# A fitted model's guesses for materials that may not exist (not calculations)

Na6Ti3AsSCl19 [R-3, #148]; ML-r²SCAN+rVV10; formation enthalpy -1.8 eV/atom
TiN(001) coating on Si-ended X1 oxyorthosilicate-structured La2SiO5(010); ML-r²SCAN+rVV10 with HSE06 band edges; n-type barrier height 1.2 eV
monoclinic Nb2Se3(10-1)/bcc W(100), coincidence cell 4; ML-r²SCAN+rVV10 (remark: this method failed a lab check); W_sep 2.3 J/m^2
Be3Zn4Si2Sn2As10 [C2], As vacancy; ML-r²SCAN with HSE06 band edges (remark: further charges may be stable); (0/-) defect level above the top of the valence band 0.8 eV
Mg8Au2Ga [Cm]; ML-r²SCAN; formation enthalpy -0.3 eV/atom
PbGeS2 [R3m, #160]; ML-HSE; predicted bandgap 0.8 eV
PtSe2 monolayer contacted by TiN(100); ML-r²SCAN+rVV10; unrelaxed W_sep 1.0 J/m^2
amorphous FeMoBP (atomic ratio Fe:Mo:B:P = 86:3:3:8); ML-r²SCAN (remark: a learned potential made the glass); mass density 7.5 g/cm³